Surrogate-model predictions

Within ML-estimated r2SCAN+rVV10, rhombohedral LaCuO3(01-12) grown on cubic TiC(100) is found to have a separation work of 3.1 J/m^2.